Surrogate-model predictions

{"compound": "monoclinic HfO2", "system": "carbon-on-hafnium substitution adjacent to a tantalum-on-hafnium substitution", "method": "ML-predicted hybrid DFT (HSE06)", "complex binding energy (> 0 is attractive) for C_{Hf}⁺ + Ta_{Hf}⁺ → (C_{Hf}-Ta_{Hf})²⁺ [eV]": 0.29}
{"compound": "monoclinic Ga2O3", "system": "indium-on-gallium substitution adjacent to an antimony-on-gallium substitution", "method": "estimated hybrid DFT (HSE06)", "complex binding energy (> 0 is attractive) for neutral pair from neutral constituents [eV]": 0.03}
{"compound": "hexagonal La2O3", "system": "lutetium-on-lanthanum substitution adjacent to an interstitial vanadium atom", "method": "ML-hybrid DFT (HSE06)", "complex binding energy (> 0 is attractive) for Lu_{La}⁰ + vanadium_{i}⁴⁺ → (Lu_{La}-vanadium_{i})⁴⁺ [eV]": 0.46}
{"compound": "β-Si3N4", "space_group": "P6_3/m", "system": "magnesium-on-silicon substitution adjacent to a zirconium-on-silicon substitution", "method": "surrogate hybrid DFT (HSE06)", "complex binding energy (> 0 is attractive) for Mg_{Si}⁰ + Zr_{Si}⁰ → (Mg_{Si}-Zr_{Si})⁰ [eV]": 0.55}